Rough figures, taken from calculations and perturbed at random.

Within the approximate r2SCAN approximation, the upper bound on the migration barrier (within the (1 0 0) plane) for hydrogen interstitial migration in orthorhombic disilicon dinitride oxide (singly negative) takes the value about 1.23 eV.
What does approximate r2SCAN give for the upper bound on the migration barrier (within the (1 0 0) plane) of oxygen-vacancy-assisted migration of oxygen-site nitrogen in β-gallium oxide (singly positive)? about 2.79 eV.
For nickel-vacancy-assisted migration of nickel-site vanadium in orthorhombic nickel monosilicide (remark: The search reached its limit of time before it had tried every likely hop, so a lower path is likelier than usual), we find the approximate r2SCAN upper bound on the migration barrier (in all three dimensions) to be about 2.3 eV.
The approximate r2SCAN value of the upper bound on the migration barrier (in all three dimensions) for platinum interstitial migration in wurtzite zinc oxide (net charge 0) is 1.2 eV.
The approximate r2SCAN prediction for the upper bound on the migration barrier (in all three dimensions) of ruthenium interstitial migration in rhombohedral yttrium oxyfluoride (doubly positive) (remark: r2SCAN's barrier changed by +0.42 eV from the smaller supercell to the larger, so it may not be converged in the cell's size; In r2SCAN the search met a form with two or more host atoms on other elements' sites, 3.0 eV under the path's top; If the spin changes on the way, to 2 unpaired electrons, the barrier in r2SCAN could be as low as 4.18 eV; If the spin changes on the way, to 2 unpaired electrons, the barrier in HSE06 could be as low as 4.18 eV) is 5.0 eV.
With the approximate r2SCAN functional, the upper bound on the migration barrier (in all three dimensions) for antimony interstitial migration in rhombohedral lithium tantalate (net charge +5) works out to 4.97 eV.
The value we adopt for the approximate r2SCAN upper bound on the migration barrier (in all three dimensions) of Ga migration by the vacancy mechanism in TiO2 (I41/amd, anatase, on Ti's site, paired with a vacancy of Ti, charge -5) (remark: The guest and the vacancy have formal charges of one sign, so they may repel, and be kept together only by the definition) is about 2.1 eV.
At the approximate r2SCAN level, the upper bound on the migration barrier (in all three dimensions) for molybdenum interstitial migration in 4H-silicon carbide (net charge 0) (remark: The lowest form's or the saddle's largest moves, in the smaller cell and then in HSE06, add up to over 0.8 Å, so HSE06's value is less sure; If the spin changes on the way, to 2 unpaired electrons, the barrier in r2SCAN could be as low as 3.34 eV) is about 4.62 eV.
For reference, the approximate r2SCAN upper bound on the migration barrier (in all three dimensions) for ruthenium interstitial migration in orthorhombic yttrium fluoride (singly positive, unpaired electrons: 1) is 2.0 eV.
For nitrogen interstitial migration in ordered crystalline IGZO (triply positive), the upper bound on the migration barrier (within the (0 0 1) plane) expected from approximate r2SCAN is about 1.39 eV.
Entry for zirconium-vacancy-assisted migration of zirconium-site germanium in monoclinic zirconia (net charge -4): approximate r2SCAN upper bound on the migration barrier (within the (1 0 0) plane) = 2.53 eV.
Our approximate r2SCAN estimate of the upper bound on the migration barrier (in all three dimensions) for tantalum interstitial migration in polar orthorhombic hafnium oxide (net charge +5) is 3.6 eV.
The upper bound on the migration barrier (in all three dimensions) for hafnium-vacancy-assisted migration of hafnium-site strontium in polar orthorhombic hafnium oxide (net charge -6), according to approximate r2SCAN, is about 4.52 eV.
Method: approximate r2SCAN; property: upper bound on the migration barrier (in all three dimensions); structure: ruthenium interstitial migration in zircon-type ZrSiO4 (singly positive, unpaired electrons: 1) (remark: If the spin changes on the way, to 3 unpaired electrons, the barrier in r2SCAN could be as low as 1.00 eV; If the spin changes on the way, to 3 unpaired electrons, the barrier in HSE06 could be as low as 1.02 eV); value: about 3.15 eV.
The short answer is that the approximate r2SCAN upper bound on the migration barrier (in all three dimensions) for titanium-vacancy-assisted migration of titanium-site platinum in C54 titanium disilicide is about 4.3 eV.
When zirconium interstitial migration in wurtzite beryllium oxide (doubly positive) (remark: If the spin changes on the way, to 2 unpaired electrons, the barrier in r2SCAN could be as low as 1.98 eV) is treated with approximate r2SCAN, the upper bound on the migration barrier (in all three dimensions) is 2.57 eV.
Q: What is the approximate r2SCAN upper bound on the migration barrier (within the (0 1 0) plane) for Nb migration by the vacancy mechanism in HfO2 (Pca21, polar orthorhombic, on Hf's site, paired with a vacancy of Hf, charge -3) (remark: The r2SCAN search in the smaller supercell gave a path whose top lies 0.3 eV above this path's highest saddle in that same cell)? A: about 3.13 eV.
